{"formula": "RbK2Gd(PO4)2", "sg": "P-3m1", "case": "at 300 K", "xc": "ML-DFT-r2SCAN", "frequency ω at which the normalized cumulative κL reaches 50% [cm^-1]": 60.8}
{"formula": "orthorhombic Nb2 O7 Sr2", "sg": "No. 74", "case": "at 300 K", "xc": "ML-DFT-r2SCAN", "frequency ω at which the normalized cumulative κL reaches 50% [cm^-1]": 93}
{"formula": "Ba3InAsO6", "sg": "R-3c", "case": "at 300 K", "xc": "ML-r2SCAN+U", "frequency ω at which the normalized cumulative κL reaches 50% [cm^-1]": 45.5}
{"formula": "monoclinic Al2 S2 Se2 Zn1", "sg": "No. 5", "case": "at 300 K", "xc": "ML-DFT-r2SCAN", "frequency ω at which the normalized cumulative κL reaches 50% [cm^-1]": 44.3}
{"formula": "tetragonal Ga2 N1 Sb1", "sg": "No. 122", "case": "at 300 K", "xc": "ML-DFT-r2SCAN", "frequency ω at which the normalized cumulative κL reaches 50% [cm^-1]": 53.4}
{"formula": "tetragonal Al1 As4 Ga1 Si1 Zn1", "sg": "No. 82", "case": "at 300 K", "xc": "ML-DFT-r2SCAN", "frequency ω at which the normalized cumulative κL reaches 50% [cm^-1]": 49.7}
{"formula": "orthorhombic Al1 Mg1 O1 P1", "sg": "No. 29", "case": "at 300 K", "xc": "ML-DFT-r2SCAN", "frequency ω at which the normalized cumulative κL reaches 50% [cm^-1]": 95}
{"formula": "PrMnTiO5", "sg": "P-1", "case": "at 300 K", "xc": "ML-r2SCAN+U", "frequency ω at which the normalized cumulative κL reaches 50% [cm^-1]": 58.8}
{"formula": "Cs2MgZnF4", "sg": "Cmmm", "case": "at 300 K", "xc": "ML-DFT-r2SCAN", "frequency ω at which the normalized cumulative κL reaches 50% [cm^-1]": 37.7}
{"formula": "trigonal Bi1 Mg1 O6 V1", "sg": "No. 163", "case": "at 300 K", "xc": "ML-DFT-r2SCAN", "frequency ω at which the normalized cumulative κL reaches 50% [cm^-1]": 58.4}
{"formula": "orthorhombic Bi1 I1 S1", "sg": "No. 62", "case": "at 300 K", "xc": "ML-r2SCAN+rVV10", "frequency ω at which the normalized cumulative κL reaches 50% [cm^-1]": 30.9}
{"formula": "BaLiB2H9", "sg": "Ibam", "case": "at 300 K", "xc": "ML-DFT-r2SCAN", "frequency ω at which the normalized cumulative κL reaches 50% [cm^-1]": 46.3}
{"formula": "CaO2", "sg": "C2/c", "case": "at 300 K", "xc": "ML-DFT-r2SCAN", "frequency ω at which the normalized cumulative κL reaches 50% [cm^-1]": 129}
{"formula": "cubic Bi1 K3 Te3", "sg": "No. 198", "case": "at 300 K", "xc": "ML-r2SCAN+rVV10", "frequency ω at which the normalized cumulative κL reaches 50% [cm^-1]": 17.5}
{"formula": "orthorhombic Ga1 In4 Sb5", "sg": "No. 44", "case": "at 300 K", "xc": "ML-r2SCAN+rVV10", "frequency ω at which the normalized cumulative κL reaches 50% [cm^-1]": 28.0}
{"formula": "orthorhombic H2 S2 Zn1", "sg": "No. 19", "case": "at 300 K", "xc": "ML-DFT-r2SCAN", "frequency ω at which the normalized cumulative κL reaches 50% [cm^-1]": 36.3}
{"formula": "rhombohedral Cd2 Mg1 S4 Zn1", "sg": "No. 146", "case": "at 300 K", "xc": "ML-DFT-r2SCAN", "frequency ω at which the normalized cumulative κL reaches 50% [cm^-1]": 33.1}
{"formula": "monoclinic Mg2 O1 Se2 V1", "sg": "No. 8", "case": "at 300 K", "xc": "ML-DFT-r2SCAN", "frequency ω at which the normalized cumulative κL reaches 50% [cm^-1]": 57.0}
{"formula": "RaGeSi3O9", "sg": "P-6c2", "case": "at 300 K", "xc": "ML-DFT-r2SCAN", "frequency ω at which the normalized cumulative κL reaches 50% [cm^-1]": 64.6}
{"formula": "monoclinic Hf3 O16 Sn4 Zr1", "sg": "No. 9", "case": "at 300 K", "xc": "ML-DFT-r2SCAN", "frequency ω at which the normalized cumulative κL reaches 50% [cm^-1]": 65.2}
{"formula": "rhombohedral Fe1 Mn2 O6 Ru1", "sg": "No. 146", "case": "at 300 K", "xc": "ML-r2SCAN+U", "frequency ω at which the normalized cumulative κL reaches 50% [cm^-1]": 70.7}
{"formula": "monoclinic O8 Se3 Zn2", "sg": "No. 15", "case": "at 300 K", "xc": "ML-DFT-r2SCAN", "frequency ω at which the normalized cumulative κL reaches 50% [cm^-1]": 38.1}
{"formula": "orthorhombic Ca5 O4 S1", "sg": "No. 71", "case": "at 300 K", "xc": "ML-r2SCAN+rVV10", "frequency ω at which the normalized cumulative κL reaches 50% [cm^-1]": 97}
{"formula": "triclinic As1 Cu2 O6 Sc1", "sg": "No. 1", "case": "at 300 K", "xc": "ML-r2SCAN+U", "frequency ω at which the normalized cumulative κL reaches 50% [cm^-1]": 69.9}
{"formula": "monoclinic Cu1 La1 S1 Te1", "sg": "No. 14", "case": "at 300 K", "xc": "ML-DFT-r2SCAN", "frequency ω at which the normalized cumulative κL reaches 50% [cm^-1]": 37.0}
{"formula": "triclinic Ca2 Mo3 O8", "sg": "No. 2", "case": "at 300 K", "xc": "ML-r2SCAN+U", "frequency ω at which the normalized cumulative κL reaches 50% [cm^-1]": 67.4}
{"formula": "monoclinic Ca1 H1 La1 O13 Sc2 Si3 Sr1", "sg": "No. 11", "case": "at 300 K", "xc": "ML-DFT-r2SCAN", "frequency ω at which the normalized cumulative κL reaches 50% [cm^-1]": 61.9}
{"formula": "triclinic Na2 O8 S2", "sg": "No. 2", "case": "at 300 K", "xc": "ML-DFT-r2SCAN", "frequency ω at which the normalized cumulative κL reaches 50% [cm^-1]": 54.8}
{"formula": "Ca4P6N12Se", "sg": "I-43m", "case": "at 300 K", "xc": "ML-DFT-r2SCAN", "frequency ω at which the normalized cumulative κL reaches 50% [cm^-1]": 117}
{"formula": "monoclinic Al2 O4 Sr1", "sg": "No. 9", "case": "at 300 K", "xc": "ML-DFT-r2SCAN", "frequency ω at which the normalized cumulative κL reaches 50% [cm^-1]": 55.8}
{"formula": "monoclinic As3 Sb1 Ti2 Zn2", "sg": "No. 5", "case": "at 300 K", "xc": "ML-r2SCAN+rVV10", "frequency ω at which the normalized cumulative κL reaches 50% [cm^-1]": 44.3}
{"formula": "triclinic Cd1 Ir2 Mg1 O10 W2", "sg": "No. 2", "case": "at 300 K", "xc": "ML-r2SCAN+U", "frequency ω at which the normalized cumulative κL reaches 50% [cm^-1]": 55.0}